Machine-learning estimates, not calculations

According to surrogate r2SCAN+rVV10, a Fd3̄m LiGa(100)/P6₃/mmc Ti(101̄0) junction has an interface separation energy of 2.8 J m⁻². According to surrogate r2SCAN+rVV10, a Fm3̄m Co₂FeAl(100)/P4/nmm PrOBr(001) junction (remark: this method failed a lab check: work of separation) has an interface separation energy of 0.8 J m⁻². According to surrogate r2SCAN+rVV10, a P2₁2₁2 Pd₇Se₄(110)/P6/mmm TaB₂(0001) junction has an interface separation energy of 3.9 J m⁻². According to surrogate r2SCAN+rVV10, NbSi₂(112̄1) with an Au(001) overlayer (remark: this method has passed no lab check, and failed one on pairs that react) has a work of interfacial separation per unit area of 2.7 J m⁻². According to surrogate r2SCAN+rVV10, Pm-3m HoRh(110) on Pm-3m LiTl(111) has an interface separation energy of 1.8 J m⁻². According to surrogate r2SCAN+rVV10, an Im3̄m W(110)/Pm3̄m YbIn(111) junction has an interface separation energy of 3 J m⁻². According to surrogate r2SCAN+rVV10, Fd-3m CoAl2O4(100) on P-4m2 Si3Ge(110) [diamond structure (100)] has an interface separation energy of 2.7 J m⁻². At the surrogate r2SCAN+rVV10 level, a Pm3̄m TaIr₃(111)/P6/mmm CoSn(202̄1) junction shows an interface separation energy of 3.8 J m⁻². At the surrogate r2SCAN+rVV10 level, Fd-3m SrPd2(100) on P63/mmc Mg(0001) shows an interface separation energy of 2.2 J m⁻². According to surrogate r2SCAN+rVV10, a P6/mmm La₁₀Si₈O₃(101̄0)/Pnma BaCO₃(100) junction (remark: this method failed a lab check: work of separation) has an interface separation energy of 0.9 J m⁻². According to surrogate r2SCAN+rVV10, quartz-structured SiO₂(0001) with a Bi(0001) overlayer (remark: this method failed a lab check: a work of adhesion's change between two substrates) has a work of interfacial separation per unit area of 0.2 J m⁻². According to surrogate r2SCAN+rVV10, a P4/nmm ZrSiSe(001)/Cmcm HfSi₂(010) junction has an interface separation energy of 2.1 J m⁻². According to surrogate r2SCAN+rVV10, a P4₁32 Ta₃Al₂C(110)/Im3̄m Li(100) junction has an interface separation energy of 2.2 J m⁻². At the surrogate r2SCAN+rVV10 level, a Fm3̄m Cu(100)/Cmcm SrSn(111) junction shows an interface separation energy of 1.8 J m⁻². According to surrogate r2SCAN+rVV10, ZnWO₄(010) with a Sb(0001) overlayer (remark: this method failed a lab check: a work of adhesion's change between two substrates) has a work of interfacial separation per unit area of 0.3 J m⁻². At the surrogate r2SCAN+rVV10 level, I4/mmm TiAl3(101) on P-421c Pd4S(001) shows an interface separation energy of 4.9 J m⁻². At the surrogate r2SCAN+rVV10 level, a Fm3̄m TiN(100)/Pmn2₁ Cu₂CdGeS₄(010) junction (remark: this method failed a lab check: work of separation) shows an interface separation energy of 0.8 J m⁻². At the surrogate r2SCAN+rVV10 level, a Pm3̄m KTaO₃(100)/Fd3̄m MgIn₂S₄(100) junction shows an interface separation energy of 0.9 J m⁻². At the surrogate r2SCAN+rVV10 level, a P6₃/mmc AuSn(0001)/I4/mcm CuAl₂(101) junction shows an interface separation energy of 2.5 J m⁻². According to surrogate r2SCAN+rVV10, a Pm3̄n Nb₃Pt(110)/Imm2 Cu₂SnTe₃(010) junction has an interface separation energy of 2.5 J m⁻². According to surrogate r2SCAN+rVV10, P63/mmc Mg(0001) on I-42d ZnSnP2(101) (remark: this method failed a lab check: work of separation) has an interface separation energy of 1.3 J m⁻². At the surrogate r2SCAN+rVV10 level, a Pnma NiSi(001)/P2₁3 OsSi(100) junction (remark: this method failed a lab check: work of separation) shows an interface separation energy of 3.8 J m⁻². According to surrogate r2SCAN+rVV10, a Fddd TiSi₂(001)/Fm3̄m KH(100) junction (remark: this method failed a lab check: work of separation) has an interface separation energy of 0.9 J m⁻². According to surrogate r2SCAN+rVV10, CaSnO₃(001) with a Ti(0001) overlayer (remark: this method failed a lab check: a work of adhesion's change between two substrates) has a work of interfacial separation per unit area of 5 J m⁻².